Neural-network predictions for real and hypothetical materials (not first-principles results):

Task: estimate the ML-r2SCAN meta-GGA result for the amorphous SiO₂/HfO₂ interface modified by an oxide layer of 50 at.% Ga and 50 at.% Th on a cation basis (remark: a learned potential made the glass; this method failed a lab check; the HfO2 is largely crystalline).
Answer: ΔV_T -0.144 V

Task: estimate the ML-r2SCAN+U+rVV10 result for Sr₄Sn₃O₈Cl₂ (I4/mmm) (evaluated at temperature T = 300 K).
Answer: monoisotopic lattice thermal conductivity 2.20 W m⁻¹ K⁻¹

Q: What does ML-r2SCAN meta-GGA give for amorphous Al44Si45Ti11 oxynitride with 37% N (remark: a learned potential made the glass)?
A: The estimated E_gap (incl. tail states) is 2.11 eV.

Q: What does ML-r2SCAN+rVV10 with HSE06 band edges give for a barium-site vacancy in Ba₄GeP₄ (P1) (remark: further charges may be stable)?
A: The (0/-) defect level above the top of the valence band is 0.31 eV.

Task: estimate the ML-r2SCAN+rVV10 with HSE06 band edges result for TiIr₃ (100)/cubic GeTe (100) (remark: this method failed a lab check).
Answer: n-SBH 0.37 eV

Task: estimate the ML-r2SCAN meta-GGA result for the amorphous SiO₂/HfO₂ interface modified by an oxide layer of 50 at.% Ag and 50 at.% Dy on a cation basis (remark: a learned potential made the glass; this method failed a lab check; the HfO2 is largely crystalline).
Answer: ΔV_T -0.835 V

Task: estimate the ML-r2SCAN meta-GGA result for the (201) surface of Pt3Te26 (C2/m).
Answer: electron work function 4.86 eV

Task: estimate the ML-HSE06 on a learned potential's paths result for tellurium vacancy migration in LaSb₃Te₆ (R-3m) (ion charge: -2, path: the easiest).
Answer: activation barrier for hopping 1.12 eV

Q: What does ML-r2SCAN meta-GGA give for ordered Mg₅In₁.₂Ga₁.₈ (P-31m)?
A: The bulk modulus K is 46.1 GPa.

Q: What does ML-r2SCAN+U and HSE06 give for Lu₂V₄NiO₁₄ (Cccm)?
A: The low-frequency dielectric constant is 9.5.

Task: estimate the ML-r2SCAN+rVV10 with HSE06 band edges result for the Au (100)/BiOBr monolayer contact (remark: this method failed a lab check).
Answer: n-SBH -0.20 eV

Task: estimate the ML-r2SCAN meta-GGA result for the (001) surface of La3CoSn7 (Amm2).
Answer: electron work function 3.84 eV

Q: What does ML-r2SCAN meta-GGA give for KZn₂AlS₄ (I-42m)?
A: The high-frequency dielectric constant ε_∞ (r2SCAN) is 4.57.

Q: What does ML-r2SCAN meta-GGA give for Ta3Cr on amorphous HfO2 (remark: a learned potential made the glass)?
A: The ideal work of separation with unrelaxed surfaces is 3.30 J/m2.

Q: What does ML-r2SCAN meta-GGA give for a neutral oxygen-site vacancy in YAgO₂ (R-3m) (O-rich)?
A: The E_form is 4.69 eV.

Q: What does ML-r2SCAN meta-GGA give for a-Si₀.₆₉Y₀.₂₆Sr₀.₀₅O₀.₉₃N₀.₅₉ (remark: a learned potential made the glass)?
A: The estimated E_gap (incl. tail states) is 3.52 eV.